Machine-learning estimates for materials that may not exist (not calculations)

Q: What does ML-r2SCAN give for the (001) surface of Cs2Zn2ZrSe4S in C2/m?
A: The IP is 3.00 eV.